Estimates, from a fitted model

For each compound: ML-estimated elastic constant C44 [GPa]; ML-estimated enthalpy of formation [eV/atom]
GeC, 180 0.12
K₂Sb₃PtCl₂₁, 7.2 -1.00
NiI, 12 -0.23
Co2RuSe4, 54 -0.39
Cr₃Bi₅.₂Te₁.₈, 21 -0.14
Cs₂NaBiBr₆, 8 -1.51
Na2GeCd (P63/mmc), 15 -0.19
Zn2CO4, 27 -1.74
Tb₀.₁Tc₀.₉, 76 -0.03
B₀.₀₂Al₁.₉₈, 29 -0.05
BeP₂, 70 -0.44
Ta3Sb7 (Im-3m), 71 -0.20
HfSi12 (Fm-3m), 63 -0.06
Rh0.89Ni0.11, 160 0.01
Nb₁.₁₃Ni₀.₈₇, 79 -0.21
ordered Rb₁.₅Na₀.₅CrO₄, 14 -2.07